These calculated values have been blurred a little, so none is exact.

This section concerns Bi_As at the AlAs/GaAs(001) interface (1.56×10¹⁴/cm²), whose shift of the band offsets (AlAs less GaAs) in approximate HSE06 is about 0.01 eV.
According to approximate HSE06, the binding energy (positive if they attract) (Fermi level at the valence band's top) for Cl on the O site complexed with Si on the Zn site in zincite (zinc monoxide) equals about -1.43 eV.
Q: What is the approximate HSE06 energy relative to the main interface site (in place of Sb, in the first atomic layer of GaSb) for Bi_Sb at the InAs/GaSb(001) interface (1.33×10¹⁴/cm²)? A: about -0.01 eV.
We report the approximate HSE06 migration barrier (along [0 0 1]) for interstitial Al (Al$_{i}$) diffusion in rutile germanium(IV) oxide (q = +3) as about 0.4 eV.
The approximate HSE06 functional places the transition level above valence band (0/-1) for C on the Si site complexed with a Si monovacancy in zincblende SiGe (compositionally ordered alloy) (remark: C_Si–v_Si(0) can rearrange into a lower defect; C_Si–v_Si can rearrange into a lower defect) at about 0.52 eV.
Turning to W on Zr's site in monoclinic ZrO2 (P21/c), the approximate PBE0 transition level above valence band (+1/0) amounts to about 3.9 eV.
The work of separation obtained with approximate r2SCAN+rVV10 for Tc(10$\bar{1}$0) on top of KNdS$_2$(10$\bar{1}$4) (remark: this method failed a lab check: work of separation) is about 2.08 J/m².
For the As-doped a-Ti$_{0.33}$Si$_{0.67}$/Si contact (sample 2, dopant on Si site 1 in plane 3, with 4 Si neighbors), approximate r2SCAN (VASP, relaxed, k points: 4) gives the shift of the electron barrier as -0.6 eV.
The table lists the approximate HSE06 binding energy (positive if they attract) (Mg_Ga(-1) + F_i(0) → Mg_Ga–F_i(-1)) for Mg on the Ga site complexed with a F interstitial defect in hexagonal gallium mononitride (remark: Mg_Ga–F_i can rearrange into a lower defect; F_i can rearrange into a lower defect) as about 1.16 eV.
System: In0.6875Al0.3125P/Ge on Ge(110) (remark: this method failed a lab check: barrier for electrons); functional: approximate HSE06 + spin-orbit coupling; electron barrier from the first layer into the second: about -0.35 eV.
Within the approximate r2SCAN+rVV10 approximation, the unrelaxed work of separation for monolayer PtS2 on Pd(100) takes the value 2.1 J/m².
